Output of a DFT surrogate for real and hypothetical materials (not simulated directly)

Formula & Space group & System & Theory & Hydrogen adsorption energy calculated with the RPBE functional [eV] \\
\hline
Sr$_6$NiRh intermetallic & No. 12 & (100) surface plane & ML-RPBE & -0.6 \\